Neural-network predictions (not simulated directly):

[ML-r²SCAN+rVV10 with HSE06 band edges] Ag2BeSnSe4 (No. 121), As_Se (remark: further charges may be stable): (0/-) charge transition level above the VBM = 0.65 eV
[ML-r²SCAN+U] LuCuOS (No. 129): electron effective mass m* = 0.31 m0
[ML-DFT-HSE06] Y2AgGaN (No. 11): predicted energy gap = 0.00 eV
[ML-r²SCAN+rVV10 with HSE06 band edges] Ti6O(0001)/HfS2(0001) contact (remark: this method failed a lab check): electron barrier height = 0.18 eV
[ML-DFT-r2SCAN] BaZr4S8 (No. 166): free-carrier plasma frequency = 2.67 eV
[ML-DFT-r2SCAN] Ge dissolved in Co at 900 K: segregation free energy at grain boundaries (ΔF_seg) = -0.32 eV
[ML-r²SCAN+U] NaV(SeO4)2 (No. 12), 300 K: κ_lat without phonon-isotope scattering = 1.90 W/m-K
[ML-QSGW] LiIn3As2Se2 (No. 115): predicted energy gap = 1.55 eV
[ML-r²SCAN with HSE06 band edges] SrSiS3 (No. 166), H_i, at the chemical potential limit most favorable to the defect (remark: further charges may be stable): formation energy for E_F in the middle of the band gap = 0.85 eV
[ML-DFT-r2SCAN] Tm4B6O15 (No. 15): ΔH_f = -3.23 eV/atom
[ML-r²SCAN+rVV10] single-layer PdSe2 in contact with Ta(111): unrelaxed W_sep = 6.62 J m-2
[ML-DFT-r2SCAN] RaLi2Mg3In2S8 (No. 2): high-frequency dielectric constant ε_∞ (r2SCAN) = 4.38